These calculated values have been blurred a little, so none is exact

At the approximate HSE06 level, a single Al atom replacing B with the B-on-N substitution as its nearest neighbour in h-BN [P63/mmc] shows a binding energy (positive if they attract) (Al_B(0) + B_N(-2) → Al_B–B_N(-2)) of 0.48 eV.

According to approximate HSE06, one Ga atom in place of a host Si atom and substitutional Sb on the Si site side by side in c-Si has a pair binding energy at total charge 0 of 0.5 eV.